Crystal  Space group  Functional  Result
CuRaO3  Pm-3m  ML-DFT (r2SCAN)  compression modulus 126 GPa
Sc17SnB36  R-3m  ML-DFT (r2SCAN)  formation energy from the elements -0.85 eV per atom